Within ML-r2SCAN meta-GGA, non-crystalline Co-Zr-Al-Si (6 at.% Zr, 4 at.% Al and 2 at.% Si, balance Co) (remark: a learned potential made the glass) is found to have a density ρ of 8.38 g/cc.
Within ML-r2SCAN meta-GGA, Li12LaNb3O16(02-21) (space group R3m) is found to have a γ_surf of 0.81 J m⁻².
Within ML-HSE06 with spin–orbit coupling, GaAs0.5Sb0.5/In0.25Al0.5Ga0.25As0.875P0.125 on GaAs(001) (remark: this method failed a lab check) is found to have a valence band offset of GaAs0.5Sb0.5 with respect to In0.25Al0.5Ga0.25As0.875P0.125 of 0.90 eV.
TiW(100) [bcc (100)]/RuSi(100), fit 2 was studied in ML-r²SCAN+rVV10 with HSE06 band edges (remark: this method failed a lab check), where its n-type SBH equals 0.41 eV.
Mo8C7(0001) (space group P-3m1) was studied in ML-r2SCAN meta-GGA, where its ΔE_C* (r2SCAN) equals 1.81 eV.
Th3Cr4Ni9Hg3 (space group Pm) was studied in ML-r2SCAN meta-GGA, where its modulus of elasticity in shear equals 41.3 GPa.
Within ML-r²SCAN+rVV10, RbCu9 (space group P-3) is found to have a B0 of 42.6 GPa.
Mg2Pt3Zn(11-20) (space group P-3m1) was studied in ML-RPBE, where its hydrogen adsorption energy calculated with the RPBE functional equals -0.45 eV.
TiNb2O6 (space group Pmm2) was studied in ML-HSE06 hybrid DFT (remark: without LO-TO splitting), where its top zone-centre optical mode equals 795 cm-1.
LuSi on CdS(10-10) was studied in ML-r2SCAN meta-GGA, where its interfacial energy per unit area (γ_int) equals -1.17 J m⁻².
Within ML-r²SCAN+rVV10 with HSE06 band edges, F on S's site in K4Cu2Te2S (space group C2/c) (remark: further charges may be stable) is found to have a (0/+1) level relative to the valence band maximum of 1.30 eV.
Within ML-r2SCAN meta-GGA, Ti5Mn4Al(110) (space group P4/mmm) is found to have a ΔE_H* (r2SCAN) of -1.10 eV.
glassy magnesium indium tin tungsten oxide (Mg0.36In0.28Sn0.23W0.13O1.63) was studied in ML-r²SCAN+rVV10 (remark: a learned potential made the glass), where its density ρ equals 5.94 g/cc.
Within ML-r²SCAN+rVV10, R-3c Zr3O(10-11) on Pbcm PbO(100) (remark: this method failed a lab check) is found to have a separation work of 1.30 J m⁻².
Na4ZnH6 (space group R-3c) was studied in ML-r2SCAN meta-GGA, where its static dielectric constant equals 8.9.
Au(111) on CaWO4(112) (scheelite structure) was studied in ML-r²SCAN+rVV10 with HSE06 band edges, where its n-type SBH equals 2.11 eV.
the In0.5Al0.125Ga0.375As0.125Sb0.875/In0.875Al0.125As0.125Sb0.875 heterojunction, (001) orientation, at the in-plane lattice constant of In0.5Al0.125Ga0.375As0.125Sb0.875 was studied in ML-HSE06 with spin–orbit coupling (remark: this method failed a lab check), where its valence band offset of In0.5Al0.125Ga0.375As0.125Sb0.875 with respect to In0.875Al0.125As0.125Sb0.875 equals -0.10 eV.
Ru14PGe (space group Pm-3m) was studied in ML-r2SCAN meta-GGA, where its B0 equals 305 GPa.
Cu(111)/Bi2O3(010) (bismite structure) was studied in ML-r²SCAN+rVV10 (remark: this method failed a lab check), where its ideal work of separation (W_sep) equals 0.73 J m⁻².
Within ML-r2SCAN meta-GGA, a HfW2/CdTe(001) stack is found to have an interfacial energy per unit area (γ_int) of 0.98 J m⁻².
Within ML-r2SCAN meta-GGA, Ni4SbRu3 (space group P63/mmc) is found to have an estimated bandgap energy of 0.00 eV.
Within ML-r²SCAN+rVV10, CuInZrSe2S (space group Cmcm) is found to have a modulus of elasticity in shear of 28.3 GPa.
Mn6TaRh(116) (space group I4/mmm) was studied in ML-r2SCAN meta-GGA, where its WF equals 4.26 eV.
The (01-12) surface of GeBi (space group R3m) was studied in ML-r2SCAN meta-GGA, where its γ_surf equals 0.41 J m⁻².